formula, space group, theory, predicted band gap [eV]
SrMo₃O(PO₄)₃, P2₁/m, ML-HSE06, 2.16
Ba₂MoO₅ (barium molybdenum oxide), P1, ML-HSE06, 3.75
KTeOF3, P21, ML-evGW0, 8.37
Cu₅NiMn₆O₁₆ (copper nickel manganese oxide), C222₁, ML-HSE06, 0.90
YZnInTe₃ (yttrium zinc indium telluride), P-3m1, ML-HSE06, 0.93
Li₂MnMoO₆ (lithium manganese molybdenum oxide), P-1, ML-HSE06, 2.79
Cs₃TlAs₂ (cesium thallium arsenide), Ibam, ML-HSE06, 0.93
BiCrGeO₅, Pbam, ML-HSE06, 3.33